Surrogate-model predictions

surrogate HSE06 run on monoclinic HfO2 in P21/c, nearest-neighbor pair of a N atom at an interstitial site and La replacing a Hf atom finished: complex binding energy, La_Hf(-1) + N_i(-3) → La_Hf–N_i(-4) = -0.17 eV
estimated HSE06 run on zinc-blende CdTe in F-43m, nearest-neighbour pair of the F_Te substitutional defect and substitutional Ag on the Cd site finished: defect-pair binding energy for Ag_Cd(-1) + F_Te(+1) → Ag_Cd–F_Te(0) = 0.62 eV
ML-estimated HSE06 run on zinc-blende GaAs, B on Ga's site next to Nb on Ga's site finished: binding energy when E_F lies at the conduction band's bottom = 0.07 eV
ML-predicted HSE06 run on zinc-blende ZnSe, nearest-neighbour configuration of the V_Se defect and the Sb_Zn substitutional defect finished: reaction energy gain for Sb_Zn(-1) + v_Se(0) → Sb_Zn–v_Se(-1) = 1.58 eV
ML-HSE06 run on zinc-blende BN, S_N-Na_i complex finished: complex binding energy with E_F at the conduction band's bottom = 0.72 eV
ML-predicted HSE06 run on bixbyite In2O3, Ag_In-Zr_In complex finished: binding energy when E_F lies at the host's own trapped hole's level = -0.14 eV
ML-HSE06 run on zinc-blende GaP in F-43m, Mg on Ga's site next to Na on Ga's site finished: complex binding energy for total charge -2 = -0.14 eV
surrogate HSE06 run on w-AlN, single Fe interstitial with H at an interstitial site as its nearest neighbour finished: fixed-charge binding energy for Fe_i(+2) + H_i(+1) → Fe_i–H_i(+3) = -0.89 eV
estimated HSE06 run on monoclinic ZrO2 in P21/c, nearest-neighbor pair of hafnium in place of one zirconium atom and carbon on the zirconium site finished: complex binding energy for total charge +3 = 0.05 eV
ML-predicted HSE06 run on 4H-SiC, Ag_C-Pd_C complex finished: binding energy of the complex formed via Ag_C(+1) + Pd_C(+1) → Ag_C–Pd_C(+2) = 1.17 eV
ML-HSE06 run on HfZrO4 in Pc, W_Hf-Cu_i complex, an ordered alloy finished: binding energy associated with W_Hf(+2) + Cu_i(+2) → W_Hf–Cu_i(+4) = -0.35 eV
ML-predicted HSE06 run on zinc-blende SiGe, nearest-neighbor pair of a C interstitial and Zn on the Si site, an ordered alloy finished: complex binding energy for total charge -1 = 0.97 eV
estimated HSE06 run on zinc-blende GaSb, one As atom in place of a host Ga atom in the first coordination shell of the V_Ga defect finished: pair binding energy for a Fermi level at the valence band's top = 0.72 eV
ML-HSE06 run on hexagonal GaN, interstitial beryllium next to a Cr_i interstitial finished: binding energy (positive if they attract) (Be_i(+2) + Cr_i(0) → Be_i–Cr_i(+2)) = 0.72 eV
estimated HSE06 run on rhombohedral LaAlO3, one N atom in place of a host O atom directly beside In at a site normally held by La finished: defect-pair binding energy for In_La(+1) + N_O(+4) + h⁺ → In_La–N_O(+6) = 0.74 eV
ML-HSE06 run on zircon, ZrSiO4, substitutional Ge on the Si site adjacent to La substituting for Zr finished: neutral-state association energy = 0.1 eV
surrogate HSE06 run on hexagonal La2O3, Mg_La substitution paired with oxygen at a lanthanum site finished: reaction energy gain for Mg_La(-1) + O_La(-3) → Mg_La–O_La(-4) = 0.22 eV
ML-estimated HSE06 run on cubic diamond (C), N-on-C substitution as a nearest neighbour of Ga occupying one C site finished: binding energy (positive if they attract) (between neutral defects) = 5.57 eV
ML-estimated HSE06 run on alpha-Ge, nearest-neighbor pair of a Zn_Ge substitution and O on the Ge site finished: binding energy for O_Ge(+1) + Zn_Ge(-2) → O_Ge–Zn_Ge(-1) = 1.46 eV
ML-HSE06 run on zinc-blende InP in F-43m, iron interstitial beside yttrium on the indium site finished: binding energy (positive if they attract) (Y_In(0) + Fe_i(+1) → Y_In–Fe_i(+1)) = 0.17 eV
ML-predicted HSE06 run on 2H-MoS2 in P63/mmc, substitutional oxygen on the sulfur sublattice next to a phosphorus atom occupying a molybdenum site finished: binding energy (positive if they attract) (Fermi level at mid-gap) = 0.21 eV
surrogate HSE06 run on β-Si3N4, Ga occupying one Si site immediately neighbouring As on the N sublattice finished: binding energy in the neutral charge state = 1.61 eV
ML-HSE06 run on beta-Ga2O3 in C2/m, complex of Ge substituting for Ga and La replacing a Ga atom finished: binding energy (positive if they attract) (between neutral defects) = 0.09 eV
surrogate HSE06 run on α-quartz SiO2 in P3221, interstitial Cu next to a K interstitial finished: binding energy of the +2 complex = -0.91 eV